# A fitted model's guesses for real and hypothetical materials (not first-principles results)

ML-DFT-r2SCAN gives Sr8Ca7CuO16 in P1 a predicted band gap of 1.2 eV.

ML-DFT-r2SCAN predicts that Rh2GeS5 in C2/c has a predicted band gap of 0.5 eV.

ML-DFT-r2SCAN gives BaAl2Cu3Si3Ni in Pmmn, orthorhombic a predicted band gap of 0.0 eV.

ML-DFT-r2SCAN predicts that PdSi4Sb4 in P1, triclinic has a predicted band gap of 0.0 eV.

ML-r²SCAN+U predicts that V4Cu3HoO12 in Im-3, cubic (remark: 4f levels left out) has a predicted band gap of 0.0 eV.

ML-DFT-r2SCAN gives VTa2Rb4K2F18 in Cm, monoclinic a predicted band gap of 1.5 eV.

ML-r²SCAN+rVV10 predicts that TePo4 in C2/c, monoclinic has a predicted band gap of 0.0 eV.

ML-DFT-r2SCAN predicts that ZrNiY2 in P2_1/m, monoclinic has a predicted band gap of 0.0 eV.

ML-r²SCAN+rVV10 predicts that FrCeCuSe3 in Cmcm has a predicted band gap of 0.7 eV.

ML-r²SCAN+rVV10 gives Gd4Te5IrPd6 in P1, triclinic a predicted band gap of 0.0 eV.

ML-DFT-r2SCAN predicts that PrMg2SbO6 in Fm-3m, cubic (remark: 4f levels left out) has a predicted band gap of 3.7 eV.

ML-r²SCAN+rVV10 predicts that NiRaC2 in P4_122, tetragonal has a predicted band gap of 0.4 eV.